strontium nickel ruthenium arsenide (SrNiRuAs2) (space group P-31m)
functional: ML-DFT (r2SCAN)
shear modulus G: 38.4 GPa

lithium terbium europium oxide (LiTbEu2O4) (space group Pnma)
functional: ML-DFT (r2SCAN)
shear modulus G: 59 GPa

TlCd2AgTe5MoSe (space group Pmn21)
functional: ML-r2SCAN+rVV10
shear modulus G: 8.3 GPa

copper tantalum sulfide (CuTa4S8) (space group P63/mmc)
functional: ML-DFT (r2SCAN)
shear modulus G: 39.8 GPa

LiSc2Al21GeRuRh9 (space group P-42m)
functional: ML-DFT (r2SCAN)
shear modulus G: 66 GPa

V2MgSi2Se3S5 (space group P-1)
functional: ML-DFT (r2SCAN)
shear modulus G: 16.4 GPa

titanium indium germanide (Ti4InGe7) (space group I-4m2)
functional: ML-DFT (r2SCAN)
shear modulus G: 80 GPa

Ta3SiGe2Pd3 (space group C2/m)
functional: ML-DFT (r2SCAN)
shear modulus G: 73 GPa

NaMgSb (space group F-43m)
functional: ML-DFT (r2SCAN)
shear modulus G: 23.5 GPa

dysprosium yttrium tin germanide (Dy3YSnGe2) (space group Pm)
functional: ML-DFT (r2SCAN)
shear modulus G: 47.2 GPa

Tl(N2O3)(NO3) (space group I4/mmm)
functional: ML-DFT (r2SCAN)
shear modulus G: 7.7 GPa

lutetium chromium ruthenium selenide (LuCrRu2Se8) (space group P2/c)
functional: ML-DFT (r2SCAN)
shear modulus G: 37.6 GPa

cesium lanthanum indium bromide (CsLaIn2Br6) (space group R3)
functional: ML-r2SCAN+rVV10
shear modulus G: 3.96 GPa

HfNi2P6W2O22 (space group P-1)
functional: ML-DFT (r2SCAN)
shear modulus G: 47.2 GPa

BaV2O4 (space group I41/a)
functional: ML-r2SCAN+U
shear modulus G: 36.3 GPa

actinium tantalum nitride (Ac3Ta3N8) (space group P4/mbm)
functional: ML-DFT (r2SCAN)
shear modulus G: 107 GPa

intermetallic TiV2Mo6 (space group C2)
functional: ML-DFT (r2SCAN)
shear modulus G: 89 GPa

cesium molybdenum chloride (Cs2MoCl6) (space group I4/mmm)
functional: ML-DFT (r2SCAN)
shear modulus G: 6.1 GPa

Al4BeP4Se (space group P4mm)
functional: ML-r2SCAN+rVV10
shear modulus G: 45.1 GPa

intermetallic La2PdAu3Sr2 (space group P3m1)
functional: ML-DFT (r2SCAN)
shear modulus G: 18.0 GPa

Zr48Si15Sb (space group P1)
functional: ML-DFT (r2SCAN)
shear modulus G: 60 GPa

calcium europium iron phosphide (Ca4Eu3Fe8P36) (space group P-42m)
functional: ML-DFT (r2SCAN)
shear modulus G: 70 GPa

WO26As27 (space group F-43m)
functional: ML-DFT (r2SCAN)
shear modulus G: 8.0 GPa

COSbF4 (space group Pnma)
functional: ML-r2SCAN+rVV10
shear modulus G: 7.8 GPa